Learned estimates of DFT results for real and hypothetical materials

P-3m1 PtS2(0001) on Pm-3n V3Sn(100)
functional: ML-r2SCAN+rVV10
remark: this method failed a lab check
W_sep: 2.29 J m⁻²

tetragonal TaO2(100) with a cubic ScPt3(100) overlayer
functional: ML-r2SCAN+rVV10
remark: this method failed a lab check
W_sep: 2.41 J m⁻²

cubic BeS(111)B with a hexagonal TaB2(10-11) overlayer
functional: ML-r2SCAN+rVV10
remark: this method failed a lab check
W_sep: 1.12 J m⁻²

rhombohedral BaTiO3(11-20) with a monoclinic ZrS3(001) overlayer
functional: ML-r2SCAN+rVV10
remark: this method failed a lab check
W_sep: 0.35 J m⁻²

L12-ordered CuAu3(100) with a cubic PbS(100) overlayer
functional: ML-r2SCAN+rVV10
remark: this method failed a lab check
W_sep: 1.33 J m⁻²

orthorhombic Ca3VN3(100) with an orthorhombic YF3(010) overlayer
functional: ML-r2SCAN+rVV10
remark: this method failed a lab check
W_sep: 0.70 J m⁻²

cubic FeSi(100) with a cementite-type Cr3C(001) overlayer
functional: ML-r2SCAN+rVV10
remark: this method failed a lab check
W_sep: 5.41 J m⁻²

hexagonal Ti2AlC(0001) with a matlockite-type BaHCl(001) overlayer
functional: ML-r2SCAN+rVV10
remark: this method failed a lab check
W_sep: 1.42 J m⁻²

cubic LaAlO3(110) with a tetragonal LaOF(001) overlayer
functional: ML-r2SCAN+rVV10
remark: this method failed a lab check
W_sep: 2.22 J m⁻²

TiSi2(111) [Fddd] with a cubic GaSb(110) overlayer
functional: ML-r2SCAN+rVV10
remark: this method failed a lab check
W_sep: 1.09 J m⁻²

wurtz-stannite AgCd2GaS4(010) with an orthorhombic TiSi(210) overlayer
functional: ML-r2SCAN+rVV10
remark: this method failed a lab check
W_sep: 1.07 J m⁻²

rhombohedral BaTiO3(11-20) with a B1 LaBi(100) overlayer
functional: ML-r2SCAN+rVV10
remark: this method failed a lab check
W_sep: 0.98 J m⁻²

hexagonal Ru(10-10) with a cubic BaZrO3(100) overlayer
functional: ML-r2SCAN+rVV10
remark: this method failed a lab check
W_sep: 2.20 J m⁻²

tetragonal InGaAs2(100) [zincblende (110)] with a palmierite-type Ba3V2O8(01-12) overlayer
functional: ML-r2SCAN+rVV10
remark: this method failed a lab check
W_sep: 0.74 J m⁻²

P42/mnm TiO2(110) on Fm-3m Pt(110)
functional: ML-r2SCAN+rVV10
remark: this method failed a lab check
W_sep: 1.18 J m⁻²

tetragonal AgAlS2(101) with a monoclinic ZrSe3(001) overlayer
functional: ML-r2SCAN+rVV10
remark: this method failed a lab check
W_sep: 0.29 J m⁻²